Every entry in this file is a machine-learned estimate of what the listed functional would return, not a calculated or measured result. Some random noise has been added.

Note on La(001) bonded to B-ended aluminium diboride-type TiB2(0001) with 9.5 atoms of Al per square nanometre in between (remark: this method has passed no lab check, and failed one on pairs that react): relaxed separation work with ML-estimated r2SCAN+rVV10 is 3.9 J/m2.
For a system consisting of Zn(0001) on rutile-type TiO2(110) with N at a coverage of 0.62 ML trapped beneath the film (remark: this method failed a lab check: a work of adhesion's change between two substrates), the ML-estimated r2SCAN+rVV10 work of separation (relaxed separated slabs minus the joined interface, per unit area, with the impurity on its preferred side) is 0.65 J/m2.
With the ML-estimated r2SCAN functional, the relaxed work of separation (impurity left on the energetically preferred surface) for Al(111) on SnO2(110) (rutile structure) with F at an areal density of 11.6 nm^-2 where the two meet (remark: not checked against measurements) works out to 1.55 J/m².
Within ML-estimated r2SCAN, the relaxed work of separation (cost per unit area of detaching the film, with the impurity on the more favourable face) for the Ta(110)/ZrO2-ended cubic perovskite-type BaZrO3(001) interface after the addition of B impurities at 1.1e15 cm⁻² (remark: not checked against measurements) comes to about 1.4 J/m².
As for a layer of NiAl(110) on a substrate of VSi-ended V3Si(001) (A15 structure) with 2/3 ML of O sandwiched between them (remark: not checked against measurements), the work of separation with ML-estimated r2SCAN comes out at 0.9 J/m2.
According to ML-estimated r2SCAN+rVV10, the separation energy per unit area (after relaxation, impurity kept on the side that minimizes the energy) for an interface holding B at 5.5 atoms per nm² between Pt(111) and LiCl(110) (rock salt structure) (remark: this method failed a lab check: a work of adhesion's change between two substrates) equals 0.8 J/m2.
At the ML-estimated r2SCAN level, the impurity-modified work of separation for the Cu(111)/MnP-type NiGe(210) interface after the addition of C at 0.11 monolayer coverage (remark: not checked against measurements) is 2.3 J/m2.
